These calculated values have been blurred a little, so none is exact.

System: a Σ19(331) grain boundary in Cu with S in hole 1 and S in hole 2, in a 2-fold cell; functional: approximate r²SCAN; E$_{seg}$ per defect: -1.0 eV.
Checked the approximate r²SCAN E$_{seg}$ per defect for a Σ = 9 (221) CSL boundary in copper containing C interstitials at sites 1 and 3, O in place of the loosely packed host atom and S in place of the tightly packed one and got -0.4 eV.
For a Σ5(210) GB in Cu with Si substituted at the compressed site (2× supercell), the E$_{seg}$ per defect expected from approximate r²SCAN is about -0.14 eV.
System: a Σ3(112) grain boundary in W with F at interstitial site 1, Si at interstitial site 3 and substitutional P at the compressed site, in a 3-fold supercell; functional: approximate r²SCAN; E$_{seg}$ per defect: 0.07 eV.
In this work, the E$_{seg}$ per defect for a Σ5 (210) CSL boundary in Ir with Cl-for-Ir substitution at the large-volume site at the approximate HSE06 (Ansatz, on a learned potential's structure, mesh ang: 24) level is -2.33 eV.
